Estimates from a network trained on simulations

| compound | method | remark | valence band offset E$_v$(first layer) − E$_v$(second layer) [eV] |
|---|---|---|---|
| ZnTe/In$_{0.25}$Ga$_{0.75}$Sb grown on GaSb(001) | ML-HSE06 + spin-orbit coupling | this method failed a lab check | -0.79 |
| AlAs$_{0.4375}$Sb$_{0.5625}$/Al$_{0.25}$Ga$_{0.75}$As$_{0.125}$Sb$_{0.875}$ grown on In$_{0.375}$Al$_{0.625}$As(001) | ML-HSE06 + spin-orbit coupling | this method failed a lab check | -0.66 |
| GaSb/In$_{0.625}$Al$_{0.375}$P grown on GaSb(001) | ML-HSE06 + spin-orbit coupling | this method failed a lab check | 0.87 |
| MgS$_{0.375}$Se$_{0.625}$/Hg$_{0.6875}$Mg$_{0.3125}$S grown on MgS$_{0.3125}$Se$_{0.6875}$(001) | ML-HSE06 + spin-orbit coupling | this method failed a lab check | -0.65 |